## amorphous Si75Ca25 oxynitride with 45% N
ML-r2SCAN results
remark: a learned potential made the glass
static dielectric constant: 8.7

## Si–Ta–O–N glass (33 at.% Si, 2.1 at.% Ta, 51.9 at.% O and 13 at.% N)
ML-r2SCAN results
remark: a learned potential made the glass
static dielectric constant: 5.15

## Zn25.5Al17.4Si1.8O55.3 glass
ML-r2SCAN results
remark: a learned potential made the glass
static dielectric constant: 10.2

## Zn26.2Ga10.9In8.1O54.8 glass
ML-r2SCAN results
remark: a learned potential made the glass
static dielectric constant: 13.1